Compound	Theory	Remark	Effective work function [eV]
crystalline NbGaC2 on an a-HfSiO4 substrate	ML-r2SCAN	a learned potential made the glass; this method failed a lab check	4.21
Tc3Ta on an a-Al2O3 substrate	ML-r2SCAN	a learned potential made the glass; this method failed a lab check	4.11
crystalline Mo3Zn on an a-HfSiO4 substrate, with 7 interfacial O atoms per nm²	ML-r2SCAN	a learned potential made the glass; this method failed a lab check	4.90
crystalline W3ZrN4 on amorphous HfO2	ML-r2SCAN	a learned potential made the glass; this method failed a lab check	4.43
HfMo on an a-ZrO2 substrate	ML-r2SCAN	a learned potential made the glass; this method failed a lab check	3.76
crystalline NbPt on an a-HfSiO4 substrate, with 4.5 interfacial O atoms per nm²	ML-r2SCAN	a learned potential made the glass; this method failed a lab check	4.89
crystalline Nb3TaN4 on an a-HfO2 substrate, with 4.5 interfacial O atoms per nm²	ML-r2SCAN	a learned potential made the glass; this method failed a lab check	4.76
Ta3Be on an a-ZrO2 substrate	ML-r2SCAN	a learned potential made the glass; this method failed a lab check	3.94
Hf3Sb on an a-Al2O3 substrate	ML-r2SCAN	a learned potential made the glass; this method failed a lab check	3.73
OsPt on an a-HfO2 substrate, with 2 interfacial O atoms per nm²	ML-r2SCAN	a learned potential made the glass; this method failed a lab check	5.10
MnLu on amorphous SiO2	ML-r2SCAN	a learned potential made the glass; this method failed a lab check	3.34
Au3Zn on an a-Al2O3 substrate, with 7 interfacial O atoms per nm²	ML-r2SCAN	a learned potential made the glass; this method failed a lab check	6.03
Pb3Al on an a-HfO2 substrate	ML-r2SCAN	a learned potential made the glass; this method failed a lab check	3.79
Ca3W on an a-SiO2 substrate	ML-r2SCAN	a learned potential made the glass; this method failed a lab check	3.00
Pt3Y on an a-HfO2 substrate	ML-r2SCAN	a learned potential made the glass; this method failed a lab check	4.35
Ta3Mo on an a-HfO2 substrate	ML-r2SCAN	a learned potential made the glass; this method failed a lab check	3.76
crystalline Ti3Ir on an a-ZrO2 substrate, with 7 interfacial O atoms per nm²	ML-r2SCAN	a learned potential made the glass; this method failed a lab check	3.70
LaNb on amorphous HfO2 with 7 O/nm² between them	ML-r2SCAN	a learned potential made the glass; this method failed a lab check	3.29
IrY on an a-SiO2 substrate	ML-r2SCAN	a learned potential made the glass; this method failed a lab check	3.28
Pd3Cu on an a-HfSiO4 substrate	ML-r2SCAN	a learned potential made the glass; this method failed a lab check	5.03
Au3Sn on an a-SiO2 substrate	ML-r2SCAN	a learned potential made the glass; this method failed a lab check	4.45
crystalline ReNb on an a-ZrO2 substrate	ML-r2SCAN	a learned potential made the glass; this method failed a lab check	3.85
crystalline PtTa on amorphous ZrO2 with 7 O/nm² between them	ML-r2SCAN	a learned potential made the glass; this method failed a lab check	4.56
crystalline Nb3RhN4 on an a-Al2O3 substrate, with 7 interfacial O atoms per nm²	ML-r2SCAN	a learned potential made the glass; this method failed a lab check	5.98